Machine-learning estimates, not calculations

| formula | system | functional | remark | ε(+1/0) above the valence band maximum [eV] |
|---|---|---|---|---|
| ferroelectric orthorhombic HfO2 | Ti occupying one Hf site with one Mn atom in place of a host Hf atom as its nearest neighbour | surrogate HSE06 | shallow levels aren't counted | 1.27 |